Properties predicted by machine learning for possibly hypothetical materials

Te-Sb-As glass (25 at.% Sb and 8 at.% As, balance Te) by ML-r²SCAN+rVV10 (remark: a learned potential made the glass) -> formation energy per atom (E_form) 0.05 eV/atom
amorphous Y92Cr8 oxynitride with 49% N by ML-r²SCAN+rVV10 (remark: a learned potential made the glass) -> formation energy per atom (E_form) -2.65 eV/atom
C-Ta glass (6 at.% Ta, balance C, 2.987 g/cm3) by ML-r²SCAN+rVV10 (remark: a learned potential made the glass) -> formation energy per atom (E_form) 0.57 eV/atom
titanium lead bismuth oxide glass (Pb/(Ti+Pb+Bi) = 0.25, Bi/(Ti+Pb+Bi) = 0.12) by ML-r²SCAN+rVV10 (remark: a learned potential made the glass) -> formation energy per atom (E_form) -2.74 eV/atom
amorphous Ag9Se51Te40 by ML-r²SCAN+rVV10 (remark: a learned potential made the glass) -> formation energy per atom (E_form) 0.09 eV/atom
amorphous La56Ta44 oxide by ML-r²SCAN+rVV10 (remark: a learned potential made the glass) -> formation energy per atom (E_form) -3.50 eV/atom
amorphous Ge33Al29Ca24Y14 oxynitride with 12% N by ML-r²SCAN+rVV10 (remark: a learned potential made the glass) -> formation energy per atom (E_form) -2.63 eV/atom
Ta-B-Hf-Al glass (23 at.% B, 10 at.% Hf and 9 at.% Al, balance Ta) by ML-r2SCAN (remark: a learned potential made the glass) -> formation energy per atom (E_form) -0.15 eV/atom
BAlON glass (30 at.% B, 13.5 at.% Al, 39 at.% O and 17.5 at.% N) by ML-r²SCAN+rVV10 (remark: a learned potential made the glass) -> formation energy per atom (E_form) -2.14 eV/atom
B-Ni-Si glass (33 at.% Ni and 26 at.% Si, balance B, 1.885 g/cm3) by ML-r²SCAN+rVV10 (remark: a learned potential made the glass) -> formation energy per atom (E_form) 0.14 eV/atom
amorphous Hf87Al7Sc6 oxynitride with 50% N by ML-r²SCAN+rVV10 (remark: a learned potential made the glass) -> formation energy per atom (E_form) -2.68 eV/atom
amorphous Si45Al41Ge14 oxide by ML-r²SCAN+rVV10 (remark: a learned potential made the glass) -> formation energy per atom (E_form) -2.83 eV/atom
Se-Ge-Nb glass (32 at.% Ge and 31 at.% Nb, balance Se) by ML-r²SCAN+rVV10 (remark: a learned potential made the glass) -> formation energy per atom (E_form) -0.38 eV/atom
Te-Si-Se glass (36 at.% Si and 26 at.% Se, balance Te) by ML-r²SCAN+rVV10 (remark: a learned potential made the glass) -> formation energy per atom (E_form) -0.14 eV/atom
titanium magnesium lanthanum strontium oxide glass (Mg/(Ti+Mg+La+Sr) = 0.29, La/(Ti+Mg+La+Sr) = 0.2, Sr/(Ti+Mg+La+Sr) = 0.08) by ML-r²SCAN+rVV10 (remark: a learned potential made the glass) -> formation energy per atom (E_form) -3.36 eV/atom
amorphous Ti59Hf32Al9 oxide by ML-r²SCAN+rVV10 (remark: a learned potential made the glass) -> formation energy per atom (E_form) -3.43 eV/atom